Task: estimate the ML-r²SCAN result for the Y-Pt compound Y7Pt3 in Pnma (remark: probably metallic, and in good metals electrons carry most of the heat).
Answer: minimum lattice thermal conductivity 0.422 W/(m K)

Q: What does ML-r²SCAN give for SrLaCo2Ga4 in Amm2 (remark: probably metallic, and in good metals electrons carry most of the heat)?
A: The minimum lattice thermal conductivity is 0.656 W/(m K).